| Compound | Space group | Theory | Bulk modulus B$_0$ [GPa] |
|---|---|---|---|
| InZnGaS$_4$ | No. 12 | ML-r²SCAN | 58 |
| C10H6FeN4NiS4 | P42/mmc | ML-r2SCAN+rVV10 | 24 |